Estimates, from a fitted model

ML-estimated formation enthalpy [eV atom⁻¹]
rubidium hydride RbH2 -0.25
strontium nitride Sr3N2 -0.70
barium cobalt fluoride Ba4CoF10 -3.77
RbNa3Te2Br2O7 -1.62
NaErF4 -4.00
aluminum silver phosphide AlAgP2 -0.37
tetragonal PbF3.96Cl0.04 [I4/mmm] -1.78
N3NiO5Sb -0.65
Co2O3 -1.27
Mo2MgS3O16 -1.76
IrSO4 -1.12
AlBrO -2.54
vanadium antimonide V5Sb4 -0.24
cesium gold bromide CsAuBr4 -0.88
sodium niobium sulfide NaNbS3 -1.14
Br4Sm -1.84